Surrogate-model predictions

Ni(111)/scheelite-type HfGeO4(001) interface | estimated r2SCAN+rVV10 (remark: this method failed a lab check: a work of adhesion's change between two substrates) | W_sep 1.31 J/m²
tetragonal TeO2(101)/rhombohedral RbLaSe2(10-14) interface | estimated r2SCAN+rVV10 | W_sep 0.69 J/m²
Au(001) on HfSi2(101) (C49 structure) | estimated r2SCAN+rVV10 (remark: this method has passed no lab check, and failed one on pairs that react) | W_sep 2.59 J/m²
Au(001) on TiB(101) (FeB structure) | estimated r2SCAN+rVV10 (remark: this method has passed no lab check, and failed one on pairs that react) | W_sep 3.12 J/m²
tetragonal TiAl3(001)/monoclinic XeF4(10-2) interface | estimated r2SCAN+rVV10 (remark: this method failed a lab check: work of separation) | W_sep 6.45 J/m²
Cu(111)/valentinite-type Sb2O3(100) interface | estimated r2SCAN+rVV10 (remark: this method failed a lab check: a work of adhesion's change between two substrates) | W_sep 0.49 J/m²
hexagonal K3Bi(0001)/monoclinic SrAl4O7(100) interface | estimated r2SCAN+rVV10 | W_sep 0.81 J/m²
P6/mmm ThNi2(0001) on P63/mmc Mg(0001) | estimated r2SCAN+rVV10 | W_sep 2.88 J/m²
tetragonal MoSi2(101)/tetragonal YB4(110) interface | estimated r2SCAN+rVV10 | W_sep 3.08 J/m²
orthorhombic RuB2(001)/cubic PtAl(110) interface | estimated r2SCAN+rVV10 | W_sep 3.9 J/m²
tetragonal Cr5B3(112)/β-WP2(010) interface | estimated r2SCAN+rVV10 | W_sep 3.66 J/m²
cubic La(111)/cubic PbSe(100) interface | estimated r2SCAN+rVV10 (remark: this method failed a lab check: work of separation) | W_sep 1.74 J/m²
Re(0001)/B-terminated aluminium diboride-type MgB2(10−14) interface | estimated r2SCAN+rVV10 (remark: this method has passed no lab check, and failed one on pairs that react) | W_sep 3.36 J/m²
Fd-3m LuRh2(110) on Pbcn V2C(110) | estimated r2SCAN+rVV10 | W_sep 5.59 J/m²
β′-TaRu(110)/rhombohedral PdCoO2(01-12) interface | estimated r2SCAN+rVV10 | W_sep 3.76 J/m²
hexagonal CuS(0001)/tetragonal Co2B(101) interface | estimated r2SCAN+rVV10 | W_sep 2.48 J/m²
Pb(001)/Si-terminated A15-type V3Si(111) interface | estimated r2SCAN+rVV10 (remark: this method has passed no lab check, and failed one on pairs that react) | W_sep 1.78 J/m²
R-3m KErS2(0001) on R-3m CdCl2(0001) | estimated r2SCAN+rVV10 | W_sep 0.26 J/m²
Ce(111)/TaN-terminated TaN(10−11) (tungsten carbide type) interface | estimated r2SCAN+rVV10 (remark: this method has passed no lab check, and failed one on pairs that react) | W_sep 3.5 J/m²
Al3Sc(111)/B-terminated aluminium diboride-type TiB2(0001) interface | estimated r2SCAN+rVV10 (remark: this method has passed no lab check, and failed one on pairs that react) | W_sep 3.86 J/m²
cubic SrMg(110)/cubic Nb3Al2C(100) interface | estimated r2SCAN+rVV10 | W_sep 2.18 J/m²
tetragonal CaO2(001)/rhombohedral AgScO2(0001) interface | estimated r2SCAN+rVV10 | W_sep 0.87 J/m²
β-K2SO4(001)/monoclinic Zn2V2O7(111) interface | estimated r2SCAN+rVV10 | W_sep 0.42 J/m²
fcc Au(100)/chalcopyrite AgAlTe2(101) interface | estimated r2SCAN+rVV10 (remark: this method failed a lab check: work of separation) | W_sep 1.25 J/m²